Estimated by a model fitted to DFT

Compound, Functional, Remark, Result
Hf3Al3C5 (0001) [P6_3/mmc] grown on PrB6 (111) [Pm-3m], ML-estimated r2SCAN+rVV10, -, work per unit area to separate the interface into two free surfaces 2.52 J m-2
P63/mcm Zr5Ge3(0001) on R-3m Bi2Se3(0001), ML-estimated r2SCAN+rVV10, this method failed a lab check: work of separation, work per unit area to separate the interface into two free surfaces 2.52 J m-2
Ti3AlN (110) [Pm-3m] grown on CoSi (100) [P2_13], ML-estimated r2SCAN+rVV10, -, work per unit area to separate the interface into two free surfaces 4.03 J m-2
Fm-3m Pb(100) on I41/amd TiO2(101), ML-estimated r2SCAN+rVV10, this method failed a lab check: work of separation, work per unit area to separate the interface into two free surfaces 0.43 J m-2
TaGe2 (10-10) [P6_222] grown on CuInS2 (101) [I-42d], ML-estimated r2SCAN+rVV10, this method failed a lab check: work of separation, work per unit area to separate the interface into two free surfaces 1.56 J m-2
PtIn2 (111) [Fm-3m] grown on ZrSi (010) [Cmcm], ML-estimated r2SCAN+rVV10, -, work per unit area to separate the interface into two free surfaces 1.59 J m-2
Ta2C (0001) [P-3m1] grown on BeO (0001)A [P6_3mc], ML-estimated r2SCAN+rVV10, this method failed a lab check: work of separation, work per unit area to separate the interface into two free surfaces 3.18 J m-2
RbBr (100) [Fm-3m] grown on BaHCl (001) [P4/nmm], ML-estimated r2SCAN+rVV10, -, work per unit area to separate the interface into two free surfaces 0.17 J m-2
Ba(110) on Y2SiO5(001) (X2 oxyorthosilicate structure), ML-estimated r2SCAN+rVV10, this method failed a lab check: a work of adhesion's change between two substrates, reversible work per unit area to separate the interface into two free surfaces 1.03 J m-2
Ta (100) [Im-3m] grown on Ni3Sn4 (100) [C2/m], ML-estimated r2SCAN+rVV10, -, work per unit area to separate the interface into two free surfaces 4.11 J m-2
Ga(010) on TaC(110) (rock salt structure), ML-estimated r2SCAN+rVV10, "this method has passed no lab check, and failed one on pairs that react", reversible work per unit area to separate the interface into two free surfaces 3.02 J m-2
Mg (0001) [P6_3/mmc] grown on SrCl2 (111) [Fm-3m], ML-estimated r2SCAN+rVV10, this method failed a lab check: work of separation, work per unit area to separate the interface into two free surfaces 0.14 J m-2
Al (100) [Fm-3m] grown on OsSb2 (010) [Pnnm], ML-estimated r2SCAN+rVV10, this method failed a lab check: work of separation, work per unit area to separate the interface into two free surfaces 1.81 J m-2
NbP (103) [I4_1md] grown on ZrO2 (110) [Pca2_1], ML-estimated r2SCAN+rVV10, this method failed a lab check: work of separation, work per unit area to separate the interface into two free surfaces 1.46 J m-2
Au (111) in contact with V-terminated V3Si (111) (A15 type), ML-estimated r2SCAN+rVV10, "this method has passed no lab check, and failed one on pairs that react", reversible work per unit area to separate the interface into two free surfaces 3.42 J m-2
MoSe2 (0001) [P6_3/mmc] grown on ScF3 (100) [Pm-3m], ML-estimated r2SCAN+rVV10, -, work per unit area to separate the interface into two free surfaces 0.23 J m-2
Ti2AlN (0001) [P6_3/mmc] grown on ZnTe (100) [F-43m], ML-estimated r2SCAN+rVV10, this method failed a lab check: work of separation, work per unit area to separate the interface into two free surfaces 2.37 J m-2
LaRu2 (111) [Fd-3m] grown on Pd (111) [Fm-3m], ML-estimated r2SCAN+rVV10, -, work per unit area to separate the interface into two free surfaces 3.6 J m-2
Re (0001) in contact with PtSi (210) (MnP type), ML-estimated r2SCAN+rVV10, "this method has passed no lab check, and failed one on pairs that react", reversible work per unit area to separate the interface into two free surfaces 3.31 J m-2
Ni3Se2 (10-11) [R32] grown on MoP (10-11) [P-6m2], ML-estimated r2SCAN+rVV10, -, work per unit area to separate the interface into two free surfaces 2.37 J m-2
LiC (112) [Immm] grown on Rb2O (110) [Fm-3m], ML-estimated r2SCAN+rVV10, -, work per unit area to separate the interface into two free surfaces 0.74 J m-2
PtSn2 (110) [Fm-3m] grown on ZrSiO4 (100) [I4_1/amd], ML-estimated r2SCAN+rVV10, this method failed a lab check: work of separation, work per unit area to separate the interface into two free surfaces 0.43 J m-2
NbPd3 (001) [I4/mmm] grown on TbAs (100) [Fm-3m], ML-estimated r2SCAN+rVV10, -, work per unit area to separate the interface into two free surfaces 2.58 J m-2
La (0001) [P6_3/mmc] grown on ZrSi (111) [Cmcm], ML-estimated r2SCAN+rVV10, -, work per unit area to separate the interface into two free surfaces 2.39 J m-2
VNi3 (112) [I4/mmm] grown on ZrPtGe (001) [Pnma], ML-estimated r2SCAN+rVV10, -, work per unit area to separate the interface into two free surfaces 3.88 J m-2
P-6m2 TaN(10-11) on Pnma Mg2SiO4(100), ML-estimated r2SCAN+rVV10, this method failed a lab check: work of separation, work per unit area to separate the interface into two free surfaces 1.58 J m-2
BaZrO3 (110) [Pm-3m] grown on B6P (10-11) [R-3m], ML-estimated r2SCAN+rVV10, -, work per unit area to separate the interface into two free surfaces 2.49 J m-2
Ta2Se3 (10-1) [P2_1/m] grown on TiSe (10-10) [P6_3/mmc], ML-estimated r2SCAN+rVV10, -, work per unit area to separate the interface into two free surfaces 0.39 J m-2
LaPd3 (110) [Pm-3m] grown on SrAgP (10-10) [P6_3/mmc], ML-estimated r2SCAN+rVV10, this method failed a lab check: work of separation, work per unit area to separate the interface into two free surfaces 1.68 J m-2
YZn (100) [Pm-3m] grown on ZrTe (10-10) [P-6m2], ML-estimated r2SCAN+rVV10, -, work per unit area to separate the interface into two free surfaces 1.87 J m-2
AgMg (110) in contact with VB (111) (CrB type), ML-estimated r2SCAN+rVV10, "this method has passed no lab check, and failed one on pairs that react", reversible work per unit area to separate the interface into two free surfaces 2.45 J m-2
SrPd5 (10-10) [P6/mmm] grown on Cr3C2 (001) [Pnma], ML-estimated r2SCAN+rVV10, -, work per unit area to separate the interface into two free surfaces 4.01 J m-2